A fitted model's guesses (not simulated directly)

According to ML-r2SCAN+rVV10, amorphous Al96Ni4 oxynitride with 32% N (remark: a learned potential made the glass) has a formation energy per atom (E_form) of -2.5 eV per atom. According to ML-r2SCAN+rVV10, amorphous Zr62Ti23Fe15 oxide (remark: a learned potential made the glass) has a formation energy per atom (E_form) of -3.4 eV per atom.